Calculated results with some random noise added

According to approximate HSE06, an empty Zn lattice site immediately neighbouring Ag occupying one Zn site in zincite (ZnO) has a binding energy (positive if they attract) (Ag_Zn(0) + v_Zn(+1) → Ag_Zn–v_Zn(+1)) of 0.46 eV.